Calculated results with some random noise added

crystal  case  functional  result
monoclinic HfO2  Al occupying one Hf site adjacent to N on the O sublattice  approximate HSE06  binding energy, neutral complex from neutral partners 1.95 eV
wurtzite AlN  first-neighbour pair formed by the Be_Al substitutional defect and Ga substituting for Al  approximate HSE06  Fermi-level-dependent binding energy at the valence band's top 0.01 eV